Compound	Symmetry	Functional	Result
CdCl$_{2}$(0001) [R$\bar{3}$m] deposited on SrY$_{2}$O$_{4}$(001) [Pnma]	-	ML-r2SCAN+rVV10 with HSE06 band edges	valence band offset E$_{v}$(CdCl$_{2}$) − E$_{v}$(SrY$_{2}$O$_{4}$) -2.50 eV
thulium orthotantalate	Cmc2$_{1}$	ML-r2SCAN	effective mass of a hole (m*$_{h}$) 2.72 mₑ